Surrogate-model predictions for possibly hypothetical materials.

cubic CsSbO3 in Fd-3m, No. 227
functional: ML-r2SCAN meta-GGA
high-frequency dielectric constant ε∞: 3.76

tetragonal ScGaS3 in I4_1/amd, No. 141
functional: ML-HSE06 hybrid DFT
high-frequency dielectric constant ε∞: 5.77

monoclinic Li2Ti4O9 in C2/m, No. 12
functional: ML-r2SCAN meta-GGA
r2SCAN high-frequency relative permittivity: 4.45

tetragonal TlCuTe in P4/nmm, No. 129
functional: ML-HSE06 hybrid DFT
high-frequency dielectric constant ε∞: 14.5